Crystal  Symmetry  Functional  Remark  Estimated band gap [eV]
CaIn6Te10  C2  ML-HSE06 hybrid DFT  -  1.7
Ni2InRhO6  P-4m2  ML-HSE06 hybrid DFT  -  0.0
Mn2TiTe6  C2/m  ML-HSE06 hybrid DFT  -  0.0
NaCdCl3  Pnma  ML-HSE06 hybrid DFT  -  5.0
Zn6SnS8  F-43m  ML-HSE06 hybrid DFT  -  2.1
In(OH)Se  Cmc21  ML-HSE06+D3  -  1.4
CoNbS2  P21/c  ML-HSE06 hybrid DFT  -  0.4
Sr2AgN  Cmcm  ML-HSE06 hybrid DFT  -  0.0
Cs6K7Os3Br14ClO8  P-1  ML-HSE06 hybrid DFT  -  2.4
Li2InI3  Cmcm  ML-HSE06 hybrid DFT  -  3.1
Ra15Ti16SnO48  Fmm2  ML-GW (G₀W₀@r²SCAN)  -  3.4
Ca4PdAg  P4/mcc  ML-HSE06 hybrid DFT  -  0.0
Ba6Ni4PoSeO18  P1  ML-HSE06 hybrid DFT  -  2.3
Al3SbTe2S  Pca21  ML-HSE06 hybrid DFT  -  2.1
Rb2BeF4  Pnma  ML-HSE06 hybrid DFT  -  9.4
Sr5FeAlO8  Immm  ML-HSE06 hybrid DFT  -  3.3
TlY2BiO7  P21/c  ML-HSE06 hybrid DFT  -  2.3
SrPbNdCoTi2O9  Ima2  ML-HSE06 hybrid DFT  4f levels left out  2.7
Sc5Tl10C3S15  C2/m  ML-HSE06 hybrid DFT  -  0.0
Cs3KEu4Cr8O32  P1  ML-HSE06 hybrid DFT  -  2.9
InRuCl6  C2/m  ML-HSE06 hybrid DFT  -  2.0
ordered GaSe0.375S0.625  R3m  ML-HSE06 hybrid DFT  -  2.1
RbNaLiTlF6  F-43m  ML-HSE06 hybrid DFT  -  5.4
BaCeGaHfO6  Pc  ML-HSE06 hybrid DFT  -  4.1